At the ML-r²SCAN level, Co₅₄Fe₃₀Si₄B₁₂ amorphous alloy (remark: a learned potential made the glass) shows a formation energy per atom of 0.01 eV/atom.
At the ML-r²SCAN+rVV10 level, amorphous Si83Y8P6Zn3 oxide (remark: a learned potential made the glass) shows a formation energy per atom of -2.96 eV/atom.
At the ML-r²SCAN+rVV10 level, a-(Al₂O₃)₀.₅₂(P₂O₅)₀.₄₈ (remark: a learned potential made the glass) shows a formation energy per atom of -2.81 eV/atom.
According to ML-r²SCAN+rVV10, a-Si₀.₆₆La₀.₃₄O₀.₇₃₂N₀.₇₃₂ (remark: a learned potential made the glass) has a formation energy per atom of -2.29 eV/atom.
According to ML-r²SCAN+rVV10, a-C₇₆H₁₈Si₆ (density 2.959 g/cm³) (remark: a learned potential made the glass) has a formation energy per atom of 0.48 eV/atom.
At the ML-r²SCAN+rVV10 level, a-(SnO₂)₀.₈₁₄(In₂O₃)₀.₀₈₅(Ga₂O₃)₀.₀₄₅(SiO₂)₀.₀₅₆ (remark: a learned potential made the glass) shows a formation energy per atom of -1.82 eV/atom.
According to ML-r²SCAN+rVV10, a-Nb₀.₅₁Ta₀.₄₁Si₀.₀₄Pb₀.₀₄O₂.₂₄₃N₀.₁₁₈ (remark: a learned potential made the glass) has a formation energy per atom of -2.82 eV/atom.
According to ML-r²SCAN+rVV10, a-(Al₂O₃)₀.₇₈(Ta₂O₅)₀.₂₂ (remark: a learned potential made the glass) has a formation energy per atom of -3.17 eV/atom.
At the ML-r²SCAN+rVV10 level, amorphous Sn46In26Si17W11 oxide (remark: a learned potential made the glass) shows a formation energy per atom of -2.00 eV/atom.
At the ML-r²SCAN+rVV10 level, a-Al₀.₆₆B₀.₃₄O₀.₄₇₅N₀.₆₈₃ (remark: a learned potential made the glass) shows a formation energy per atom of -1.89 eV/atom.
At the ML-r²SCAN+rVV10 level, a-Mg₁₀Te₄₃Se₄₇ (remark: a learned potential made the glass) shows a formation energy per atom of -0.10 eV/atom.
According to ML-r²SCAN+rVV10, amorphous Si53Ti20Sb14Ge13 oxide (remark: a learned potential made the glass) has a formation energy per atom of -2.66 eV/atom.
According to ML-r²SCAN, Co₄₆Lu₂₉Hf₂₅ amorphous alloy (remark: a learned potential made the glass) has a formation energy per atom of -0.14 eV/atom.
According to ML-r²SCAN+rVV10, a-Sr₀.₅₉Zr₀.₄₁O₀.₉₀₇N₀.₃₃₅ (remark: a learned potential made the glass) has a formation energy per atom of -2.79 eV/atom.
At the ML-r²SCAN+rVV10 level, a-Bi₁₆Ge₁₉Se₆₅ (remark: a learned potential made the glass) shows a formation energy per atom of -0.21 eV/atom.
According to ML-r²SCAN+rVV10, a-Ag₆As₄₆Se₄₈ (remark: a learned potential made the glass) has a formation energy per atom of 0.01 eV/atom.